Within ML-r2SCAN, PYAuSi₃ (space group Fmmm) is found to have a mean acoustic wave velocity of 3.18 km s⁻¹. Within ML-r2SCAN, Y₈ZnGaIrPt₄ (space group P1) is found to have a mean acoustic wave velocity of 2.07 km s⁻¹. Ca₄Sb₂Se (space group I-42d) was studied in ML-r2SCAN+rVV10, where its mean acoustic wave velocity equals 2.86 km s⁻¹. Within ML-r2SCAN, BaPtO3 (space group P6322) is found to have a mean acoustic wave velocity of 2.19 km s⁻¹. Ca₂CuZn (space group P4/mmm) was studied in ML-r2SCAN, where its mean acoustic wave velocity equals 2.62 km s⁻¹. Sr₃Al₆Si₂ (space group Im-3m) was studied in ML-r2SCAN, where its mean acoustic wave velocity equals 3.94 km s⁻¹. Nd₂NiSn (space group Cmcm) was studied in ML-r2SCAN, where its mean acoustic wave velocity equals 2.13 km s⁻¹. Ba₅AuBi₂O (space group P4/mmm) was studied in ML-r2SCAN+rVV10, where its mean acoustic wave velocity equals 1.81 km s⁻¹. BiScAl₂S₆ (space group C2/c) was studied in ML-r2SCAN, where its mean acoustic wave velocity equals 2.94 km s⁻¹. BaMg₅Zn₂ (space group Immm) was studied in ML-r2SCAN, where its mean acoustic wave velocity equals 2.84 km s⁻¹. Within ML-r2SCAN, Al₃CCl₃ (space group I4₁32) is found to have a mean acoustic wave velocity of 3.82 km s⁻¹. La₅MgPt₄ (space group P4/mmm) was studied in ML-r2SCAN, where its mean acoustic wave velocity equals 1.50 km s⁻¹. Cs2Mg3S4 (space group Ibam) was studied in ML-r2SCAN+rVV10, where its mean acoustic wave velocity equals 2.58 km s⁻¹. Sr₂Ca₃ScF₁₃ (space group P6₃mc) was studied in ML-r2SCAN, where its mean acoustic wave velocity equals 3.34 km s⁻¹. Hf₁₆C₄S₈IBr₃ (space group P2/m) was studied in ML-r2SCAN, where its mean acoustic wave velocity equals 2.35 km s⁻¹. Within ML-r2SCAN, CoIn₂F₈ (space group P2₁/c) is found to have a mean acoustic wave velocity of 2.87 km s⁻¹. GdBiO3 (space group Pnma) was studied in ML-r2SCAN, where its mean acoustic wave velocity equals 2.69 km s⁻¹. Si₃IrGa₂ (space group P-3m1) was studied in ML-r2SCAN, where its mean acoustic wave velocity equals 3.00 km s⁻¹. V₁₃Fe₂BiPd₂ (space group Pnma) was studied in ML-r2SCAN, where its mean acoustic wave velocity equals 3.50 km s⁻¹. Within ML-r2SCAN, TiNiRuIr (space group F-43m) is found to have a mean acoustic wave velocity of 3.36 km s⁻¹. Within ML-r2SCAN, Ca2MgSc3 (space group Cm) is found to have a mean acoustic wave velocity of 3.32 km s⁻¹. Within ML-r2SCAN, Hf₂GaN₃ (space group Immm) is found to have a mean acoustic wave velocity of 3.67 km s⁻¹. Within ML-r2SCAN, Sc₂CuBi₃ (space group Pmm2) is found to have a mean acoustic wave velocity of 1.87 km s⁻¹. Ti₈Nb₂Ni₆Sn₃Mo₄ (space group R-3m) was studied in ML-r2SCAN, where its mean acoustic wave velocity equals 3.57 km s⁻¹. Within ML-r2SCAN, Sr₃Ta₂Fe₂Ni₆P₈ (space group P2) is found to have a mean acoustic wave velocity of 3.29 km s⁻¹. Within ML-r2SCAN, V₄Fe₃RuRh₃Au (space group P1) is found to have a mean acoustic wave velocity of 3.09 km s⁻¹. Within ML-r2SCAN, ScAlCa₆ (space group P4/mmm) is found to have a mean acoustic wave velocity of 3.15 km s⁻¹. Al₄HfNi₅ (space group P4/mmm) was studied in ML-r2SCAN, where its mean acoustic wave velocity equals 3.42 km s⁻¹. Within ML-r2SCAN, Ti₃V₂Rh₂ (space group I4/mmm) is found to have a mean acoustic wave velocity of 3.47 km s⁻¹. LaNi2In2 (space group I4/mmm) was studied in ML-r2SCAN, where its mean acoustic wave velocity equals 1.85 km s⁻¹. PaSbO₄ (space group Pnna) was studied in ML-r2SCAN, where its mean acoustic wave velocity equals 2.53 km s⁻¹. Within ML-r2SCAN, Sb₂Te₂S (space group R-3m) is found to have a mean acoustic wave velocity of 2.04 km s⁻¹.